Estimates, from a fitted model

ML-estimated highest optical phonon frequency [cm⁻¹]:
HoZr 140
Rb6W11O36 1000
CeBrN 590
Cs2KZr6CoP6 (P21/c, #14) 400
HfC0.279Sn0.651 490
MnTl2Cl6O18 1100
YGe2 240
H2O26Se3V6Zn4 1400
CuCl2O6 1200
GeP2 430
Ca4SbAsO 370
Cs2Mg3O4 (C2/c, #15) 620
Ho2MnMgO6 670
H23In3La2Mg4 1700
Li2Ti3TeO9 850
La2CuSi3 370
Ti4N3 (I-43d, #220) 600
Ca3.35Pr0.627Ce0.033Bi3 (I-43d, #220) 200
Mg2As1.61P0.39O7 1100
Yb3GaO6 (Cmc21, #36) 690
LiK3(IrO3)2 680
Cs2IrBr6 230
AgBi2O5 590
V0.35Mo0.65N1.03 620